Output of a DFT surrogate (not calculations):

1. Y$_5$Co$_2$Zr (I4/mmm): ML-r2SCAN elastic tensor component C$_{66}$ 31 GPa
2. Au$_9$LaSi$_2$ (I4$_1$/amd): ML-r2SCAN elastic tensor component C$_{66}$ 19 GPa
3. Nb$_4$Sc$_{11}$O$_{26}$ (P$\bar{1}$): ML-r²SCAN+U elastic tensor component C$_{66}$ 92 GPa
4. ZrGa$_4$O (C2/c): ML-r2SCAN elastic tensor component C$_{66}$ 45 GPa
5. Ba$_2$N$_2$Cu (Immm): ML-r2SCAN elastic tensor component C$_{66}$ 25 GPa
6. Zn$_2$As (P4/nmm): ML-r2SCAN elastic tensor component C$_{66}$ 27 GPa
7. Zn$_3$CuBa (I4mm): ML-r2SCAN elastic tensor component C$_{66}$ 2 GPa
8. thionyl difluoride (Pca2$_1$): ML-r²SCAN+rVV10 elastic tensor component C$_{66}$ 4 GPa
9. MgY$_2$Na$_2$OF$_8$ (P2/m): ML-r2SCAN elastic tensor component C$_{66}$ 39 GPa
10. In$_4$RuIrSr$_2$ (Amm2): ML-r2SCAN elastic tensor component C$_{66}$ 53 GPa
11. InSc$_3$Te$_3$S (P4$_2$/mcm): ML-r²SCAN+rVV10 elastic tensor component C$_{66}$ 48 GPa
12. W$_3$PdO$_9$ (P$\bar{1}$): ML-r2SCAN elastic tensor component C$_{66}$ 68 GPa